Estimated by a model fitted to DFT

## cubic MgAg(110)/tetragonal NbTe₄(100) stack
surrogate r2SCAN+rVV10 results
ideal work of separation (W_sep): 0.98 J/m^2

## hexagonal Zn(0001)/rhombohedral CdCN₂(11-20) stack
surrogate r2SCAN+rVV10 results
remark: this method failed a lab check: work of separation
ideal work of separation (W_sep): 0.77 J/m^2

## cubic YPd₃(110)/orthorhombic La₂TiO₅(001) stack
surrogate r2SCAN+rVV10 results
remark: this method failed a lab check: work of separation
ideal work of separation (W_sep): 2.12 J/m^2

## Fm-3m ErSb(100) on Fm-3m MnSe(100)
surrogate r2SCAN+rVV10 results
remark: this method failed a lab check: work of separation
ideal work of separation (W_sep): 0.91 J/m^2

## Pm-3m SrHg(110) on I-42d ZnGeAs2(110)
surrogate r2SCAN+rVV10 results
remark: this method failed a lab check: work of separation
ideal work of separation (W_sep): 1.62 J/m^2

## Pm-3m YZn(100) on P4/mbm Nb3B2(111)
surrogate r2SCAN+rVV10 results
ideal work of separation (W_sep): 3.47 J/m^2

## Sr(001) coating on TaN(001) (rock salt type)
surrogate r2SCAN+rVV10 results
remark: this method has passed no lab check, and failed one on pairs that react
separation work: 1.27 J/m^2

## monoclinic Ta₂Se₃(10-1)/tetragonal Mn₂Au(001) stack
surrogate r2SCAN+rVV10 results
ideal work of separation (W_sep): 1.57 J/m^2

## cubic PdCu₃(110)/413 MAX phase AlTi₄N₃(0001) stack
surrogate r2SCAN+rVV10 results
ideal work of separation (W_sep): 4.47 J/m^2

## tetragonal MnAl(001)/B2 TiTc(100) stack
surrogate r2SCAN+rVV10 results
ideal work of separation (W_sep): 5.02 J/m^2

## C49 ZrSi₂(010)/pyrochlore La₂Sn₂O₇(100) stack
surrogate r2SCAN+rVV10 results
remark: this method failed a lab check: work of separation
ideal work of separation (W_sep): 2.75 J/m^2

## α2-Ti₃Al(0001)/trigonal TiTe₂(0001) stack
surrogate r2SCAN+rVV10 results
ideal work of separation (W_sep): 1.72 J/m^2

## cubic HoTl(100)/pyrite-type PdAs₂(100) stack
surrogate r2SCAN+rVV10 results
ideal work of separation (W_sep): 2.93 J/m^2

## Pt(111) coating on Ru-terminated caesium chloride-type RuSi(111)
surrogate r2SCAN+rVV10 results
remark: this method has passed no lab check, and failed one on pairs that react
separation work: 3.78 J/m^2

## tetragonal Cu₂CdSnS₄(001)/orthorhombic K₂Se₃(010) stack
surrogate r2SCAN+rVV10 results
ideal work of separation (W_sep): 0.54 J/m^2

## CoAl(110) coating on fluorite-type PbF₂(111)
surrogate r2SCAN+rVV10 results
remark: this method failed a lab check: a work of adhesion's change between two substrates
separation work: 1.06 J/m^2